Ag2PbPuCl8 (P-1) by ML-r2SCAN+rVV10 => effective mass of holes 2.3 m0
2L-InSBr by ML-r2SCAN+rVV10 (remark: this method failed a lab check) => work of adhesion 0.20 J m-2
Sc6GeTe3S2 (C2/m) by ML-HSE06 => estimated band-gap energy 0.0 eV
Sr5Ga2F16 (Ccce) by ML-HSE06 => estimated band-gap energy 8.6 eV
melt-quenched amorphous Ge–Si–Se (18 at.% Ge, 7 at.% Si and 75 at.% Se) by ML-r2SCAN+rVV10 (remark: a learned potential made the glass) => volumetric mass density 3.9 g/cm^3
melt-quenched amorphous AlSiOx (Al:Si = 52:48) by ML-r2SCAN+rVV10 (remark: a learned potential made the glass) => Young's modulus E 95 GPa
IrSn2/In2AsP (001) interface by ML-r²SCAN => specific interfacial energy 0.9 J m-2
La8Sn3Sb2Te7 (R-3m) by ML-r2SCAN+rVV10 => estimated band-gap energy 0.0 eV
crystalline TiWC2 on amorphous ZrO2 by ML-r²SCAN (remark: a learned potential made the glass; this method failed a lab check) => effective metal work function 4.1 eV
monolayer WSi2N4 on Td-MoTe2 by ML-r2SCAN+rVV10 => rigid work of separation 0.3 J m-2
La3P2 (R-3m), (0001) surface by ML-r2SCAN+rVV10 => work function Φ 3.4 eV
melt-quenched amorphous La–Sb–Te–Se (8 at.% La, 25 at.% Sb, 35 at.% Te and 32 at.% Se) by ML-r²SCAN (remark: a learned potential made the glass) => static dielectric constant ε0 35